Estimates, from a fitted model

Columns: ML-estimated bandgap [eV]; ML-estimated shear modulus G [gigapascals]
Rb0.1Cs0.9PbI3 (Pnma) 1.87 6.5
CrTa0.6Nb0.4O4 2.52 112
Cs3PMo3O13 3.12 14.3
orthorhombic Cs0.75Li0.25Ge2N3 (Cmc21) 3.41 70
Cs2WSe4 2.05 5.6
Li0.97Ag0.03AlSe2 4.04 18.6
Na2CaSiS4 4.21 17.9
tetragonal SrSnSb2 (I-42d) 0.20 15.5
Pr(FeS2)3 0.49 28.6
Ca2CoLi2(TeO)2 1.84 28.7
La0.98Te0.02P2 0.81 39.8
CsGeEu3O7 3.36 42.1
AgAs2O6 1.81 52
Na2Tm2OTe3 2.24 21.9
I0.03O0.06S0.24Se0.67Sn 0.97 17.0
ZnFe0.2Y1.8Se4 1.54 25.4